Estimated by a model fitted to DFT

Crystal	Space group	Case	Method	Result
monoclinic HfO2	P21/c	Lu on Hf's site next to interstitial Cr	ML-hybrid DFT (HSE06)	binding energy for Lu_Hf (q = -1) + Cr_i (q = -1) -> (Lu_Hf-Cr_i) (q = -2) (positive = bound) -0.05 eV
HfZrO4	Pc	Y on Zr's site next to interstitial Fe, an ordered alloy	estimated hybrid DFT (HSE06)	binding energy for Y_Zr (q = -1) + Fe_i (q = -2) -> (Y_Zr-Fe_i) (q = -3) (positive = bound) 0 eV